Surrogate-model predictions

surrogate r²SCAN+rVV10 run on Na(110)–PbO(001) interface (remark: this method failed a lab check: a work of adhesion's change between two substrates) finished: interface separation energy = 0.31 J m⁻²
surrogate r²SCAN+rVV10 run on Ca₂Sn(001)/LaCuOSe(101) finished: work of separation per unit area = 1.07 J m⁻²
surrogate r²SCAN+rVV10 run on Co₂FeAl(100)/Bi₂Al₄O₉(001) (remark: this method failed a lab check: work of separation) finished: work of separation per unit area = 0.99 J m⁻²
surrogate r²SCAN+rVV10 run on NiGe(101)/ScS(100) finished: work of separation per unit area = 1.63 J m⁻²
surrogate r²SCAN+rVV10 run on NiS(101̄1)/ScGe(001) finished: work of separation per unit area = 2.1 J m⁻²
surrogate r²SCAN+rVV10 run on Pt(001)–ReB₂(101̄0) interface (remark: this method has passed no lab check, and failed one on pairs that react) finished: interface separation energy = 5.26 J m⁻²
surrogate r²SCAN+rVV10 run on In(101)–N-terminated Ti₃AlN(111) interface (remark: this method has passed no lab check, and failed one on pairs that react) finished: interface separation energy = 1.52 J m⁻²
surrogate r²SCAN+rVV10 run on fcc Co(111)/Pd₃Sn(100) finished: work of separation per unit area = 3.41 J m⁻²